Formula, Symmetry, System, Method, Remark, Result
Ir(111) on MgTiO3(0001) (ilmenite structure), -, -, ML-r²SCAN+rVV10 with HSE06 band edges, -, barrier height Φ_Bn 3.01 eV
tin titanium sulfide (SnTiS₄), P2/m, -, ML-r²SCAN+rVV10, -, m_h 0.66 m0
Sb₁₂SiO₂₀, I23, substitutional N impurity at the O site, ML-hybrid DFT (HSE06), further charges may be stable, donor level (+/0) above E_v 0.49 eV
"β-TeO₃(011̄2) contacted by body-centered cubic Ta(110), coincidence cell 2", -, -, ML-r²SCAN+rVV10 with HSE06 band edges, this method failed a lab check, barrier height Φ_Bn -0.16 eV
yttrium aluminum nitride (Y₃AlN₄), R3̄m, (0001) surface plane, ML-DFT (r2SCAN), -, valence band maximum below the vacuum level 4.51 eV
P-3m1 ZrSe2(0001) on P-3m1 PtSe2(0001), -, -, ML-r²SCAN+rVV10, this method failed a lab check, W_sep 0.35 J m-2
SrHfO₃/LaGaO₃ heterojunction on NdScO₃(001), -, -, an ML model of a dielectric-dependent hybrid + SOC, this method failed a lab check, valence-band edge of SrHfO₃ above that of LaGaO₃ -0.49 eV
AgTaO₃/SrZrₓTi₁₋ₓO₃ (x = 0.25) heterojunction on AgNbO₃(001), -, -, an ML model of a dielectric-dependent hybrid + SOC, this method failed a lab check, valence-band edge of AgTaO₃ above that of SrZr₀.₂₅Ti₀.₇₅O₃ 0.58 eV